Estimated by a model fitted to DFT

{"formula": "orthorhombic NaAlF4(010)/trigonal Ac2O3(0001) junction", "xc": "surrogate r2SCAN+rVV10", "separation work [J/m²]": 0.78}